Estimates, from a fitted model

# ML-estimated θ_D [kelvin]; ML-estimated highest phonon frequency [cm-1]; ML-estimated Young's modulus [GPa]; ML-estimated thermal conductivity [W/(m K)]; ML-estimated mean atomic volume [Å³/atom]
TbCrGe3 = 277, 280, 141, 4.0, 17.86
CaGe3Au = 251, 230, 70, 26, 20.5
intermetallic GdPrRh2Ga = 193, 240, 74, 12, 20.8
BaMg2S3 = 347, 350, 81, 2.0, 23.0
GeMg2Ti2SiO10 = 638, 960, 201, 3.3, 11.13
Ba2Mn2Cu0.9Ca0.1As2O2 = 261, 400, 97, 2.1, 19.27
molybdenum silicide Mo2Si = 540, 460, 329, 20, 14.34
sodium lithium yttrium antimonide Na2Li4Y3Sb5 = 269, 330, 69, 2.0, 24.1
Er4As6Ru7 = 307, 280, 191, 9, 16.73
Gd5Ho = 175, 120, 56, 6.8, 32.6
TbSbPt = 251, 160, 134, 3.0, 23.3
BaGeCe = 180, 170, 50, 1.2, 33.1
Dy4SbRh = 200, 180, 82, 1.8, 25.8
Si0.01C9.99H5IO3 = 234, 3400, 15.4, 3.1, 12.29
BaBi2NiO5 = 250, 690, 94, 1.3, 15.65
intermetallic InMgPd = 241, 250, 78, 55, 18.73
cadmium iridium oxide Cd2Ir2O7 = 407, 660, 189, 4.6, 11.78
intermetallic Sm2Sn2In = 207, 180, 76, 11, 26.7
orthorhombic cesium silver zirconium selenide CsAgZrSe3 (Pnma, no. 62) = 171, 230, 43.1, 0.50, 28.0
intermetallic BaBi2Zn2 = 182, 160, 50, 1.5, 29.6
cubic lanthanum iron carbide LaFe4C12 (Im-3, no. 204) = 591, 1300, 227, 9, 10.35
niobium nitride NbN3 = 536, 1200, 225, 16, 10.70
intermetallic LaFe4Bi12 = 171, 170, 71, 1.6, 25.7
gadolinium cobalt nitride GdCoN2 = 418, 710, 193, 16, 12.51